Machine-learning estimates for known or invented materials (not simulated directly)

ML-r²SCAN+rVV10 gives bilayer SnGeTe3 (remark: this method failed a lab check) a separation energy per unit area of 0.317 J m⁻².

ML-r²SCAN+rVV10 gives the INi homobilayer (remark: this method failed a lab check) a separation energy per unit area of 0.282 J m⁻².

ML-r²SCAN+rVV10 gives the CuP<sub>2</sub>Cl homobilayer (remark: this method failed a lab check) a separation energy per unit area of 0.298 J m⁻².

ML-r²SCAN+rVV10 predicts that the CuSe homobilayer (remark: this method failed a lab check) has a separation energy per unit area of 0.374 J m⁻².

ML-r²SCAN+rVV10 predicts that the Zr<sub>2</sub>AsS<sub>2</sub> homobilayer (remark: this method failed a lab check) has a separation energy per unit area of 0.330 J m⁻².

ML-r²SCAN+rVV10 gives bilayer TiTeSe4 (remark: this method failed a lab check) a separation energy per unit area of 0.293 J m⁻².

ML-r²SCAN+rVV10 gives the PtS homobilayer (remark: this method failed a lab check) a separation energy per unit area of 0.544 J m⁻².

ML-r²SCAN+rVV10 predicts that the TaTe<sub>4</sub>Br homobilayer (remark: this method failed a lab check) has a separation energy per unit area of 0.300 J m⁻².

ML-r²SCAN+rVV10 gives the Pt<sub>3</sub>Te<sub>2</sub> homobilayer (remark: this method failed a lab check) a separation energy per unit area of 0.668 J m⁻².

ML-r²SCAN+rVV10 predicts that the PFe<sub>2</sub>Te<sub>3</sub> homobilayer (remark: this method failed a lab check) has a separation energy per unit area of 0.415 J m⁻².

ML-r²SCAN+rVV10 gives the LiSbO<sub>2</sub> homobilayer (remark: this method failed a lab check) a separation energy per unit area of 0.275 J m⁻².

ML-r²SCAN+rVV10 gives the In<sub>2</sub>Ge<sub>4</sub>O<sub>11</sub> homobilayer (remark: this method failed a lab check) a separation energy per unit area of 0.408 J m⁻².